Output of a DFT surrogate for known or invented materials (not simulated directly).

compound & space group & system & theory & valence band maximum below the vacuum level [eV] \\
\hline
hexagonal Eu4OCl6 & P6_3mc & (11-20)-oriented surface, from the bulk band edges & ML-HSE & 4.4 \\
cubic HfOS & P2_13 & (110)-oriented surface, from the bulk band edges & ML-HSE & 7.2 \\
triclinic PF3·2HF & P1 & (110)-oriented surface, from the bulk band edges & ML-r²SCAN+rVV10 & 8.1 \\
HgMnF6 & R-3 & (0001) surface, from the bulk band edges & ML-HSE & 10.8 \\